Estimates, from a fitted model

Columns: ML-estimated volume per atom [Å³]; ML-estimated temperature of fusion [K]; ML-estimated highest zone-center phonon frequency [cm⁻¹]; ML-estimated hardness H [GPa]
TlSb6Ir7Pt3: 18.33 1500 235 6.6
G-phase Zr6Co16Ge7: 13.48 1700 299 10.7
LuCuSb: 20.9 1600 182 3.77
Zr8Cu3H4IO8: 12.78 1800 1015 8.3
KLiO: 14.94 1100 500 1.78
LaSi3Ni2Pt5Pb: 16.24 1500 402 6.6
P-62m Nd6FeSn2: 29.1 1400 160 2.59
RbCdSiAs2: 26.8 1100 422 3.13
Dy3CoLaS7: 21.2 1700 363 3.85
Ba5Nb2AlO11: 15.82 2000 823 7.4
Gd2Cu2O5: 13.10 1900 651 6.4
PtSe2Cl6: 26.8 460 395 1.03
TiAg1.4Na0.6: 19.04 1000 276 1.32
TaH8C4I4: 17.62 540 3028 1.41
Cr11Ge8: 13.69 1300 313 5.4
Y0.15Gd0.85MnO3 (Pnma, #62): 11.71 2100 647 12.3
Er5(SiAs)2: 22.9 2100 311 5.7
EuH4NO8Te2: 12.01 800 2043 3.15
C8H4Br3O3Se: 14.99 480 3374 1.69
PdCuO2: 11.42 1500 652 5.6
CsMoI3: 41.0 860 223 0.84
Ca3P6N8O6: 11.32 1400 1240 9.9
Cs2K6CuC2O9: 18.54 980 1388 2.31
Ru2Se2O9: 13.26 820 900 5.00